Estimates from a network trained on simulations for possibly hypothetical materials (not simulated directly).

Calculations on BaAg₂SnS₄ (C222₁, No. 20) (at T = 300 K) with ML-r2SCAN yield a heat-capacity-weighted mean anharmonic linewidth relative to frequency (%) of 6.1. With ML-r2SCAN, we obtain for SiBiPdRh (Cmm2) an interband ε2 at 0.5 eV of 52. With ML-r2SCAN, we obtain for CoRuGaW (F-43m) a 450 nm reflectance of 57 %. With ML-r2SCAN, we obtain for Y₂PdNi₂ (C2/m, No. 12) a solar absorptivity of the opaque material of 41 %. Calculations on Y₃BiO₃ (C2/m, No. 12) with ML-r2SCAN yield a Debye temperature ΘD based on the mean phonon frequency ⟨ω⟩ of 459 K. Calculations on HfZr₂Ru₃ (P4/mmm, No. 123) with ML-r2SCAN yield a solar absorptivity of the opaque material of 45 %. Calculations on GdSc(AlO₃)₂ (R3̄, No. 148) with ML-r²SCAN shifted to the HSE06 gap yield a n∞ of 1.8. With ML-r2SCAN, we obtain for Zr₇In₄Pd₃₆ (Cmmm, No. 65) (remark: probably metallic, and in good metals electrons carry most of the heat) a κ_min of 0.9 W/m·K. Calculations on Ag₃Zn₂Al (P4/mmm, No. 123) with ML-r2SCAN yield a spectral width of the hyperbolic regime of 0.00 eV. Calculations on Y₂BaZr (I4/mmm, No. 139) with ML-r2SCAN yield a crystal density of 4.7 g/cm³. Calculations on Ti2MoNi9 (P4/mmm) with ML-r2SCAN yield an interband ε2 at 0.5 eV of 39. Calculations on BeInAlSiAs₄ (I4̄, No. 82) with ML-r2SCAN yield a tensile modulus of 116 GPa.